Formula & Symmetry & Case & Method & Remark & Result \\
\hline
ScAl3N4 & Cm & P_i defect & an ML model of the study of a defect (r²SCAN, against HSE06's band edges) & further charges may be stable & defect's formation energy in mid-gap, under the growth that favours it 4.90 eV \\
MgCd4S5 & R3m & interstitial H, in the growth that favours it most & ML-r²SCAN+rVV10 with HSE06 band edges & further charges may be stable & formation energy with Fermi level in mid gap 1.39 eV \\